Surrogate-model predictions

crystal, symmetry, system, method, result
monoclinic HfO2, P21/c, Te on O's site next to interstitial Li, surrogate HSE06, stabilization energy of the pair in Te_O(+4) + Li_i(+1) → Te_O–Li_i(+5) -0.4 eV
α-Al2O3, -, complex of substitutional Ge on the Al site and As at a site normally held by Al at nearest-neighbour separation, ML-HSE06, binding energy with pair and constituents neutral 0.5 eV